Surrogate-model predictions

Formula; Space group; Case; Functional; Migration energy [eV]
ZrO2; P42/nmc; mobile interstitial Ru, q = 0, tetragonal; ML-HSE06; 1.68